Estimates from a network trained on simulations for possibly hypothetical materials:

Q: What does ML-r²SCAN give for Sc3In2Si4 (C2/m)?
A: The volume per atom is 19 Å3/atom.